Machine-learning estimates, not calculations

* monoclinic zirconia, gallium-silicon pair (Ga_Zr–Si_O): estimated HSE06 (remark: shallow levels aren't counted) transition level above valence band (+5/+3) 2.21 eV
* diamond (carbon), potassium-magnesium pair (K_C–Mg_C): ML-estimated HSE06 (remark: shallow levels aren't counted) transition level above valence band (-1/-2) 3.72 eV
* 2H-tungsten diselenide, defect pair of a substitutional silicon impurity at the tungsten site and a vanadium interstitial: ML-HSE06 (remark: shallow levels aren't counted) transition level above valence band (+1/0) 0.12 eV
* 2H-molybdenum disulfide (P63/mmc, No. 194), zinc-lithium pair (Zn_Mo–Li_i): ML-estimated HSE06 (remark: shallow levels aren't counted) transition level above valence band (0/-1) 0.15 eV
* alpha-quartz SiO2 (P3221), P on O's site next to interstitial Cu: ML-predicted HSE06 (remark: shallow levels aren't counted) transition level above valence band (+3/+2) 0.73 eV
* monoclinic hafnium oxide (P21/c, No. 14), lutetium-nickel pair (Lu_Hf–Ni_i): estimated HSE06 (remark: shallow levels aren't counted) transition level above valence band (+2/+1) 1.31 eV
* β-silicon nitride, sodium-lithium pair (Na_Si–Li_i): ML-HSE06 (remark: shallow levels aren't counted) transition level above valence band (-1/-2) 1.87 eV
* bromellite (beryllium oxide), silicon-lithium pair (Si_Be–Li_i): ML-estimated HSE06 (remark: shallow levels aren't counted) transition level above valence band (+1/-1) 7.36 eV
* gallium nitride (GaN), barium-iron pair (Ba_Ga–Fe_Ga): estimated HSE06 (remark: shallow levels aren't counted) transition level above valence band (0/-1) 1.25 eV
* β-gallium oxide, sodium-scandium pair (Na_Ga–Sc_Ga): ML-estimated HSE06 (remark: shallow levels aren't counted) transition level above valence band (-1/-2) 1.4 eV
* alpha-alumina (R-3c, No. 167), iodine-lithium pair (I_O–Li_Al): ML-HSE06 (remark: shallow levels aren't counted) transition level above valence band (+4/+3) 0.67 eV
* tetragonal strontium titanate, copper-nitrogen pair (Cu_i–N_i): ML-predicted HSE06 (remark: shallow levels aren't counted) transition level above valence band (+4/+3) 1.31 eV
* 4H-silicon carbide, nitrogen-phosphorus pair (N_Si–P_Si): estimated HSE06 (remark: shallow levels aren't counted) transition level above valence band (+1/0) 1.89 eV
* gallium arsenide (GaAs), chlorine-silicon pair (Cl_As–Si_Ga): ML-estimated HSE06 (remark: shallow levels aren't counted) transition level above valence band (+1/-1) 1.23 eV
* cubic BAs (F-43m), C on As's site next to interstitial vanadium (V, which isn't a vacancy): ML-predicted HSE06 (remark: shallow levels aren't counted) transition level above valence band (0/-1) 1.81 eV
* wurtzite AlN (P63mc), interstitial Co next to interstitial Cr: estimated HSE06 (remark: shallow levels aren't counted) transition level above valence band (+2/+1) 3.02 eV
* zinc telluride (ZnTe), tin-fluorine pair (Sn_Zn–F_i): ML-predicted HSE06 (remark: shallow levels aren't counted) transition level above valence band (+1/-1) 1.29 eV
* HfSiO4 (I41/amd), Al on Si's site next to Sr on Si's site: estimated HSE06 (remark: shallow levels aren't counted) transition level above valence band (+1/0) 0.9 eV
* gallium phosphide (GaP), scandium-vacancy pair (Sc_Ga–v_P): surrogate HSE06 (remark: shallow levels aren't counted) transition level above valence band (-1/-2) 1.89 eV
* silicon (Si), tellurium-beryllium pair (Te_Si–Be_i): estimated HSE06 (remark: shallow levels aren't counted) transition level above valence band (+1/0) 0.97 eV
* bixbyite indium oxide, silicon-chromium pair (Si_In–Cr_i): estimated HSE06 (remark: shallow levels aren't counted) transition level above valence band (+2/+1) 2.18 eV
* IGZO (InGaZnO4) (P2/m, No. 10), calcium-vacancy pair (Ca_In–v_Ga), chemically ordered alloy: surrogate HSE06 (remark: shallow levels aren't counted) transition level above valence band (0/-1) 1.11 eV
* rhombohedral lanthanum aluminate, beryllium-iron pair (Be_La–Fe_i): ML-HSE06 (remark: shallow levels aren't counted) transition level above valence band (-2/-3) 5.14 eV
* h-BN (P63/mmc), Sn on B's site next to interstitial K: ML-estimated HSE06 (remark: shallow levels aren't counted) transition level above valence band (0/-1) 5.45 eV